Crystal, Space group, Theory, Pugh ratio (K/G)
tetragonal intermetallic Ag2HgNb4, "P-42m, #111", ML-r2SCAN+rVV10, 3.55
tetragonal CaAu2BiSb (calcium gold bismuth antimonide), "P4/nmm, #129", ML-DFT (r2SCAN), 4.65
orthorhombic intermetallic Y3Co2Ag4Ir4, "Amm2, #38", ML-DFT (r2SCAN), 2.69
tetragonal intermetallic Ca2LaCr4Ni4, "P4/mmm, #123", ML-DFT (r2SCAN), 1.94
rhombohedral CsMgCl3 (cesium magnesium chloride), "R3m, #160", ML-r2SCAN+rVV10, 1.79
tetragonal intermetallic TiTa5Cu4, "P4/mmm, #123", ML-DFT (r2SCAN), 3.50
monoclinic LiBrF4, "C2/c, #15", ML-DFT (r2SCAN), 1.84
K2PdS2, Immm, ML-DFT (r2SCAN), 1.94
trigonal YTm2SiTe3Se3, "P-3m1, #164", ML-DFT (r2SCAN), 1.85
orthorhombic YMg3AsP2, "Pnma, #62", ML-r2SCAN+rVV10, 1.59
monoclinic Ba6C2N5ClF16, "C2/m, #12", ML-r2SCAN+rVV10, 2.81
Ba3Co2O5Cl2, Imm2, ML-r2SCAN+U, 2.02
orthorhombic PbScRhO6 (lead scandium rhodium oxide), "Pmm2, #25", ML-DFT (r2SCAN), 2.32
hexagonal intermetallic Zr2Sc3Ni, "P63/mmc, #194", ML-DFT (r2SCAN), 2.12
Ag3AuSi4, Pm, ML-DFT (r2SCAN), 3.02
orthorhombic Zr6Ta4Nb8Ru9Rh2, "Fmm2, #42", ML-DFT (r2SCAN), 2.53